Estimates only: a machine-learned model predicted what each named method would give, and no value below is a calculation or measurement. Some random noise has been added.

Estimated interfacial work of separation (both surfaces relaxed, impurity retained by the one that binds it more strongly) for an overlayer of Al(001) on SrVO3(110) (cubic perovskite structure) with Zr at 0.94 monolayer coverage at the buried interface (remark: not checked against measurements) (ML-r2SCAN): about 2.6 J/m².
If ML-r2SCAN is used for the Pb(111)/MgO(110) (rock salt structure) stack with C impurities at 2.7e14 cm⁻² between the layers (remark: not checked against measurements), the resulting interfacial work of separation is 0.79 J/m².
Result for the Pb(001)/WO2(111) (tugarinovite structure) stack with 1.8 atoms/nm² of B between the layers (remark: this method has passed no lab check, and failed one on pairs that react), ML-r²SCAN+rVV10 level, impurity-modified work of separation: 0.9 J/m².
The work of separation that ML-r2SCAN assigns to In(101) in contact with MoN(0001) (δ-MoN structure) across an interface containing 7.0e14 atoms/cm² of C (remark: not checked against measurements) is 0.9 J/m².
We report the ML-r2SCAN relaxed adhesion energy (work per area to split the interface, minimized over which surface keeps the impurity) for a film of Pb(111) on Si-terminated RuSi(111) (caesium chloride structure) with Mg at a coverage of 1.00 ML at the interface (remark: not checked against measurements) as about 1.2 J/m².
The ML-r2SCAN functional places the relaxed work of separation for Rh(001) on LaAlO3(10-10) (rhombohedral perovskite structure) with B impurities at 7.1e14 cm⁻² where the two meet (remark: not checked against measurements) at 1.25 J/m².
Within the ML-r²SCAN+rVV10 approximation, the work of separation after relaxation for Au(111) deposited over 0.18 ML of B on LiNbO3(11-20) (lithium niobate structure) (remark: this method failed a lab check: a work of adhesion's change between two substrates) takes the value 1.3 J/m².
Based on ML-r2SCAN, the film-substrate work of separation (including relaxation, with the impurity remaining on the surface where it is more stable) for the Sb(0001)/WO2(111) (tugarinovite structure) boundary decorated with 4.6 atoms of Cl per square nanometre (remark: not checked against measurements) is estimated at 0.06 J/m².
At the ML-r2SCAN level, the relaxed work of separation (cost per unit area of detaching the film, with the impurity on the more favourable face) for an interface holding Cl at a coverage of 0.39 ML between TiAl(101) and Ti-terminated Ti5Si3(10-11) (Mn5Si3 structure) (remark: not checked against measurements) is about 0.5 J/m².
In this work, the work of separation (relaxed separated slabs minus the joined interface, per unit area, with the impurity on its preferred side) for the Au(111)/RuO2(101) (rutile structure) interface after the addition of 4.1e14 atoms/cm² of Cl (remark: this method has passed no lab check, and failed one on pairs that react) at the ML-r²SCAN+rVV10 level is 0.69 J/m².
Going by ML-r2SCAN, the relaxed separation work (lower of the values for leaving the impurity on the film or on the substrate) for Sn(100) bonded to YF3(010) (β-YF3 structure) with P at 1.17 monolayer coverage in between (remark: not checked against measurements) should be about 0.0 J/m².
We report the ML-r2SCAN impurity-modified work of separation for Mo(110) on CoSi(110) (FeSi structure) with 11.1 atoms/nm² of Mn where the two meet (remark: not checked against measurements) as 4.7 J/m².
The short answer is that the ML-r²SCAN+rVV10 work of separation for the Mo(110)/CaO(110) (rock salt structure) stack with a sheet density of 1.1e15 B atoms per cm² between the layers (remark: this method failed a lab check: a work of adhesion's change between two substrates) is 3.03 J/m².
For K(110) on C-terminated W2C(110) (ζ-Fe2N structure) with a sheet density of 2.5e14 H atoms per cm² where the two meet (remark: this method has passed no lab check, and failed one on pairs that react), the ML-r²SCAN+rVV10 work of separation after relaxation is 1.6 J/m².
According to ML-r²SCAN+rVV10, the relaxed separation energy per unit area for SrO(110) (rock salt structure) coated with Ir(111), with 12.5 atoms/nm² of Zr at the boundary (remark: this method failed a lab check: a work of adhesion's change between two substrates) equals 2.40 J/m².
For a film of Cu(001) on MoSi2(001) (molybdenum disilicide structure) with B at an areal density of 3.9 nm^-2 at the interface (remark: this method has passed no lab check, and failed one on pairs that react), ML-r²SCAN+rVV10 gives the work of separation (relaxed separated slabs minus the joined interface, per unit area, with the impurity on its preferred side) as 3.36 J/m².
